Throughout this document, values are a machine-learned model's estimates of what the named functional would produce, not calculations or measurements. Some random noise has been added.

[ML-predicted r2SCAN] The interfacial segregation energy (energy at the preferred interface site, taking the semiconductor interior as zero) for substitutional C at the buried interface of Nb5Si3-covered Ge(001) (remark: an idealized interface) is -1.8 eV.
Note on Te on the Si sublattice at the buried interface of Y3Ge5-covered Si(111) (remark: an idealized interface): dopant segregation energy (positive if the dopant prefers the semiconductor interior to every interface site) with ML-predicted r2SCAN is -1.3 eV.
For a system consisting of Mn at an interstitial site adjacent to a single Ni interstitial in rutile GeO2 (remark: all defects neutral), the ML-predicted HSE06 defect-pair binding energy is 0.9 eV.
Using ML-predicted HSE06, we find that the neutral complex binding energy for ZrSiO4 (I41/amd) with one Sn atom in place of a host Si atom sitting right next to Cu on the Si sublattice is 0.69 eV.
Property: binding energy (energy released when two neutral defects form a neutral pair); system: an added Ag atom on top of the layer and the Zn adatom in adjacent positions in the monolayer MoSe2 lattice; ML-predicted HSE06 value: about 1.7 eV.
The ML-predicted r2SCAN value of the interfacial dopant segregation energy for one Cl atom in an interstitial position at the interface of SiGe(110) with an overlayer of NbSi2 (remark: an idealized interface) is about -3.2 eV.
[ML-predicted r2SCAN] The interfacial work of separation (both surfaces relaxed, impurity retained by the one that binds it more strongly) for V(110)/LiTaO3(10-10) (lithium niobate structure) with 10.7 atoms of P per square nanometre between film and substrate (remark: not checked against measurements) is 0.1 J/m2.
In the case of the Li interstitial at the interface between WGe2 and Si(110) (remark: an idealized interface), the best-site segregation energy from ML-predicted r2SCAN is about -0.36 eV.
Question: For a vacant site bordered by two Se and two Al in substitutional positions in Si (Fd-3m), what is the overall cluster binding energy (all species neutral, positive when more stable than the fully separated parts) in ML-predicted HSE06? Answer: 7.2 eV.
This section concerns the nearest-neighbour configuration of Zn at an interstitial site and substitutional Cu on the C site in diamond, whose neutral-state binding energy in ML-predicted HSE06 is 5.7 eV.
ML-predicted HSE06 | an interstitial Hf atom trapped by the vacancy-dopant cluster BiV in Ge | sequential binding energy (energy with which the preformed neutral cluster holds one further neutral interstitial) | 3.1 eV
